Machine-learning estimates for possibly hypothetical materials (not simulated directly).

Calculations on Gd6Si3TeSe2O12 (Cm) with ML-r2SCAN yield a bulk modulus of 105 GPa.
With ML-r2SCAN, we obtain for MnAs₂ (Pa3̄, #205) a bulk modulus of 69 GPa.
Calculations on Pu₅Se₆ (C2/m, #12) with ML-r2SCAN+rVV10 yield a bulk modulus of 57 GPa.
Calculations on PtAsSe (P4/nmm, #129) with ML-r2SCAN+rVV10 yield a bulk modulus of 97 GPa.
With ML-r2SCAN, we obtain for ZnGaCu₄SnGe (Fm3̄m, #225) a bulk modulus of 109 GPa.
Calculations on NiRu₂Ga₃ (Cmmm, #65) with ML-r2SCAN yield a bulk modulus of 210 GPa.
Calculations on Sc2Ni3RhSi4 (P-4m2) with ML-r2SCAN yield a bulk modulus of 166 GPa.
Calculations on CsPtAs (Cmce) with ML-r2SCAN yield a bulk modulus of 36.5 GPa.
With ML-r2SCAN, we obtain for La₂Pd₃PtAu₂ (P3m1, #156) a bulk modulus of 113 GPa.
With ML-r2SCAN+U, we obtain for Cu₂PWO₄ (P1̄, #2) a bulk modulus of 95 GPa.
With ML-r2SCAN, we obtain for LiHf3N4 (I-43m) a bulk modulus of 218 GPa.
With ML-r2SCAN, we obtain for Cu₂MnSnS₄ (I4̄2m, #121) a bulk modulus of 72 GPa.
With ML-r2SCAN, we obtain for La₄InGa (P3̄, #147) a bulk modulus of 38.7 GPa.
Calculations on TlGeV₂Te₄ (R3m, #160) with ML-r2SCAN yield a bulk modulus of 37.0 GPa.
Calculations on TlAlNbCoSe₆ (I4₁/a, #88) with ML-r2SCAN+U yield a bulk modulus of 25.7 GPa.
With ML-r2SCAN, we obtain for LiYAl₄Fe₂Si₃ (Pmmn, #59) a bulk modulus of 111 GPa.